Surrogate-model predictions

P-3m1 La2O2Se(0001) with a Pnma PtGe(101) overlayer by ML-estimated r2SCAN+rVV10 (remark: this method failed a lab check: work of separation) => W_sep 1.05 J/m²